Machine-learning estimates, not calculations

crystal; theory; remark; work of separation [J/m²]
tetragonal CoPt(101)/cubic Ge(110) interface; ML-predicted r2SCAN+rVV10; this method failed a lab check: work of separation; 2.77
hexagonal Cd(101̄1)/orthorhombic Cd₂GeAs₄(001) interface; ML-predicted r2SCAN+rVV10; this method failed a lab check: work of separation; 0.79
trigonal CaI₂(0001)/monoclinic BiO₂(100) interface; ML-predicted r2SCAN+rVV10; -; 0.17
I4/mcm Ta2Si(101) on P4mm BaTiO3(210); ML-predicted r2SCAN+rVV10; this method failed a lab check: work of separation; 2.32